Estimated by a model fitted to DFT

Crystal  Symmetry  System  Method  Remark  Result
monoclinic ZrO2  P21/c  H_i interstitial beside Ba on the Zr site  ML-HSE06  -  energy gain upon Ba_Zr(-2) + H_i(-1) → Ba_Zr–H_i(-3) 0.13 eV
wurtzite GaN  P63mc  Al_Ga-K_i pair  estimated HSE06  -  association energy for Al_Ga(0) + K_i(+1) → Al_Ga–K_i(+1) 0.05 eV
Al2O3  C2/m  interstitially diffusing W carrying total charge +3, θ-phase  ML-estimated r2SCAN  -  migration barrier 1.63 eV
4H-SiC  P63mc  complex of potassium replacing a carbon atom and phosphorus at a silicon site  ML-predicted HSE06  -  binding energy (positive if they attract) (K_C(+2) + P_Si(+1) → K_C–P_Si(+3)) 0.23 eV
rhombohedral LaAlO3  -  nearest-neighbor pair of an extra, interstitial chlorine atom and scandium in place of one aluminum atom  surrogate HSE06  shallow levels aren't counted  thermodynamic charge transition level (+1/0) from the valence band 2.05 eV
rutile SnO2  -  V_O-Ni_i pair  estimated HSE06  shallow levels aren't counted  energy of the +1/0 transition above the valence band top 2.68 eV
hexagonal BN  -  Na_B substitution beside a Ge atom occupying a B site  surrogate HSE06  -  binding energy (positive if they attract) (Ge_B(+1) + Na_B(-2) → Ge_B–Na_B(-1)) 2.22 eV
wurtzite ZnO  -  complex of a C_O substitution and a vacant oxygen site  surrogate HSE06  -  binding energy (positive if they attract) (between neutral defects) 0.39 eV
ZrSiO4  I41/amd  substitutional B on the Si sublattice next to Nb on the Si site  ML-HSE06  -  neutral binding energy 4.08 eV
monoclinic HfO2  -  complex of manganese replacing a hafnium atom and sulfur on the oxygen site  ML-estimated HSE06  -  binding energy (positive if they attract) (Mn_Hf(+1) + S_O(+4) → Mn_Hf–S_O(+5)) 2.02 eV
rutile TiO2  -  Br_O-V_O complex  ML-estimated HSE06  shallow levels aren't counted  +5/+3 thermodynamic level below the CBM 2.97 eV
2H-WSe2  P63/mmc  Ca_W-N_i complex  ML-HSE06  -  binding energy at E_F = mid-gap 1.91 eV
HfZrO4  Pc  interstitial Cr next to interstitial H, an ordered alloy  ML-predicted HSE06  -  binding energy (positive if they attract) (between neutral defects) 1.77 eV
diamond cubic Si  -  one Ag atom in place of a host Si atom and the Fe interstitial on neighbouring sites  surrogate HSE06  -  fixed-charge binding energy for Ag_Si(-1) + Fe_i(0) → Ag_Si–Fe_i(-1) 1.15 eV
cubic diamond (C)  -  H atom at an interstitial site beside substitutional B on the C sublattice  ML-HSE06  -  binding energy with the Fermi level at mid-gap 0.96 eV
Si2N2O  -  Ru interstitial [+2], orthorhombic  estimated HSE06  -  hopping barrier for long-range diffusion 0.77 eV